A fitted model's guesses (not calculations).

We ran ML-r2SCAN+U+rVV10 on RbAgPuCl6 (space group P-31c, no. 163) and found that its estimated band-gap energy is 0.88 eV. When O vacancy hopping in Ca7NiO8 (space group P4/mmm, no. 123) (ion charge: -2, path: the easiest) is calculated with ML-HSE06 on a learned potential's paths, the activation barrier for hopping is 1.82 eV. When CaTl2AuC3N5 (space group P1, no. 1) is calculated with ML-r2SCAN+rVV10, the E_f is -0.17 eV/atom. We ran ML-r2SCAN meta-GGA on the (0001) surface of Sr2AsBr (space group R-3m) and found that its ionization energy is 4.37 eV.